These calculated values have been blurred a little, so none is exact

4H-SiC, Al on Si's site next to Cl on C's site by approximate HSE06 → fixed-charge binding energy (q = -2) 0.4 eV
Hf0.5Zr0.5O2 in hafnia's polar orthorhombic form, with Hf and Zr in alternate (001) planes, nearest-neighbour pair of W substituting for Hf and N substituting for O by approximate HSE06 (remark: some electrons of N_O–W_Hf(-5) may be the host's own; N_O–W_Hf(-5) may not be converged; some electrons of W_Hf(-4) may be the host's own; a level of N_O–W_Hf may be missing) → association energy for N_O(-1) + W_Hf(-4) → N_O–W_Hf(-5) -0.5 eV
ferroelectric orthorhombic HfO2, F occupying one O site in the first coordination shell of O at an interstitial site by approximate HSE06 (remark: the host may rearrange around F_O–O_i(0)) → neutral binding energy 3.24 eV
θ-Al2O3 (C2/m), nearest-neighbor pair of a V_Al vacancy and substitutional Mg on the Al sublattice by approximate HSE06 (remark: Mg_Al–v_Al can rearrange into a lower defect) → defect-pair binding energy for Mg_Al(-1) + v_Al(-1) → Mg_Al–v_Al(-2) -0.07 eV